ML-r2SCAN predicts that SiGe(001) covered by Nb3Pt has an interface energy E_int of 0.5 J/m^2.

ML-r2SCAN predicts that GaAs(001) covered by La3In has an interface energy E_int of -2.5 J/m^2.

ML-r2SCAN predicts that Ge(111) covered by Ni3B has an interface energy E_int of 0.6 J/m^2.

ML-r2SCAN gives V2C on In2AsP(001) an interface energy E_int of 1.0 J/m^2.

ML-r2SCAN gives 6H-SiC(0001) covered by Hf2Cu an interface energy E_int of 1.0 J/m^2.

ML-r2SCAN predicts that TiS on Si(001) has an interface energy E_int of 1.4 J/m^2.

ML-r2SCAN predicts that Si(111) covered by ScAs has an interface energy E_int of 0.9 J/m^2.

ML-r2SCAN gives AlN(000-1) covered by ScPd2Ga an interface energy E_int of 1.4 J/m^2.

ML-r2SCAN predicts that YNi3 on AlGaAs2(001) has an interface energy E_int of -0.2 J/m^2.

ML-r2SCAN predicts that TaB2 on Si(111), with segregated Au has an interface energy E_int of 1.2 J/m^2.

ML-r2SCAN predicts that 3C-SiC(001) covered by MoAl5 has an interface energy E_int of 2.2 J/m^2.

ML-r2SCAN gives SiGe(110) covered by RhO2 an interface energy E_int of -5.6 J/m^2.

ML-r2SCAN predicts that TiCu2Al on ZnS(001) has an interface energy E_int of 0.5 J/m^2.

ML-r2SCAN predicts that β-Ga2O3(100) covered by K has an interface energy E_int of -1.2 J/m^2.

ML-r2SCAN gives c-BN(001) covered by Eu an interface energy E_int of 2.3 J/m^2.

ML-r2SCAN gives ZrRuSi on InGaAs2(001) an interface energy E_int of 0.6 J/m^2.